Estimates only: a machine-learned model predicted what each named method would give, and no value below is a calculation or measurement. Some random noise has been added.

As for silicon containing the W interstitial attached to a vacancy with two Sb on neighbouring lattice sites, the interstitial binding energy (relative to the existing neutral cluster and a distant neutral interstitial, positive if bound) with ML-predicted HSE06 comes out at 2.8 eV.
In the case of a complex of one vacancy and one Al and two N on adjoining lattice sites in Ge (Fd-3m), the total binding energy (fully separated minus clustered, neutral charge states throughout) from ML-predicted HSE06 is about 3.42 eV.
ML-predicted HSE06 puts the binding energy (energy released when two neutral defects form a neutral pair) for the Pt_i defect paired with a single Ga atom replacing Ge at nearest-neighbour distance in SiGe, ordered as zinc blende (the real alloy is random) at 1.5 eV.
In the ML-predicted HSE06 description of the In2Sn2V cluster in Ge (Fd-3m), the total neutral-cluster binding energy is 3.3 eV.
For the binding energy of the In_Ge substitutional defect and the N_i defect on neighbouring sites in germanium (remark: all defects neutral), ML-predicted HSE06 yields about 0.81 eV.
With exchange and correlation described by ML-predicted HSE06, the incremental interstitial binding energy for an interstitial Li atom added to a monovacancy with two Ge substituted in its first shell in Si (Fd-3m) (remark: all defects neutral) is 1.7 eV.
